Estimated by a model fitted to DFT

{"compound": "In2O3", "space_group": "Ia-3", "system": "Bi migration by the interstitial mechanism, bixbyite, charge +1", "method": "ML-estimated r2SCAN", "migration barrier [eV]": 1.35}
{"compound": "diamond-cubic carbon", "system": "interstitial arsenic diffusion, q=+3", "method": "surrogate r2SCAN", "migration barrier [eV]": 3.95}
{"compound": "cadmium telluride (CdTe)", "system": "interstitial antimony diffusion, q=+1", "method": "ML-HSE06", "migration barrier [eV]": 0.57}
{"compound": "β-gallia", "system": "interstitial nitrogen diffusion, q=0", "method": "ML-r2SCAN", "migration barrier [eV]": 1.15}
{"compound": "Rh", "space_group": "Fm-3m", "system": "He migration by the interstitial mechanism, fcc", "method": "ML-r2SCAN", "migration barrier [eV]": 0.42}
{"compound": "tetragonal zirconium oxide", "system": "interstitial indium diffusion, q=+1", "method": "ML-HSE06", "migration barrier [eV]": 1.25}
{"compound": "SnO2", "space_group": "P42/mnm", "system": "Pd migration by the interstitial mechanism, rutile, charge +3", "method": "surrogate HSE06", "migration barrier [eV]": 0.98}
{"compound": "BAs", "space_group": "F-43m", "system": "Ru migration by the interstitial mechanism, zinc-blende, charge +2", "method": "estimated HSE06", "migration barrier [eV]": 2.23}
{"compound": "ordered zinc-blende SiGe", "system": "interstitial iron diffusion, q=+3", "method": "ML-r2SCAN", "migration barrier [eV]": 0.85}
{"compound": "aluminum arsenide (AlAs)", "system": "interstitial zirconium diffusion, q=0", "method": "ML-predicted HSE06", "migration barrier [eV]": 1.91}
{"compound": "SiC", "space_group": "F-43m", "system": "Fe migration by the interstitial mechanism, 3C, charge +3", "method": "ML-estimated HSE06", "migration barrier [eV]": 3.01}
{"compound": "θ-aluminium oxide", "system": "interstitial zirconium diffusion, q=0", "method": "ML-predicted HSE06", "migration barrier [eV]": 0.95}
{"compound": "molybdenum (Mo)", "system": "migration of the Sc_{Mo}–V_{Mo} pair", "method": "ML-r2SCAN", "migration barrier [eV]": 1.52}
{"compound": "LaAlO3", "space_group": "R-3c", "system": "Zr migration by the interstitial mechanism, rhombohedral, charge +2", "method": "ML-r2SCAN", "migration barrier [eV]": 1.84}
{"compound": "germanium (Ge)", "system": "interstitial nickel diffusion, q=+2", "method": "ML-r2SCAN", "migration barrier [eV]": 0.42}
{"compound": "La2O3", "space_group": "P-3m1", "system": "Ag migration by the interstitial mechanism, hexagonal, charge 0", "method": "estimated HSE06", "migration barrier [eV]": 0.61}
{"compound": "magnesia (MgO)", "system": "interstitial chromium diffusion, q=0", "method": "ML-HSE06", "migration barrier [eV]": 0.47}
{"compound": "zinc-blende boron nitride", "system": "interstitial cobalt diffusion, q=+2", "method": "estimated r2SCAN", "migration barrier [eV]": 1.41}
{"compound": "orthorhombic yttrium trifluoride", "system": "interstitial tin diffusion, q=0", "method": "ML-predicted HSE06", "migration barrier [eV]": 0.76}
{"compound": "zinc(II) oxide (ZnO)", "system": "interstitial strontium diffusion, q=+2", "method": "ML-predicted HSE06", "migration barrier [eV]": 0.66}
{"compound": "zinc-blende ZnS", "system": "interstitial molybdenum diffusion, q=+2", "method": "ML-estimated r2SCAN", "migration barrier [eV]": 1.09}
{"compound": "orthorhombic disilicon dinitride oxide", "system": "interstitial boron diffusion, q=+1", "method": "estimated HSE06", "migration barrier [eV]": 1.55}
{"compound": "α-quartz germanium oxide", "system": "migration of the I_{O}–V_{O} pair, q=+1", "method": "ML-r2SCAN", "migration barrier [eV]": 3.43}
{"compound": "anatase titania", "system": "interstitial iron diffusion, q=+2", "method": "surrogate HSE06", "migration barrier [eV]": 0.91}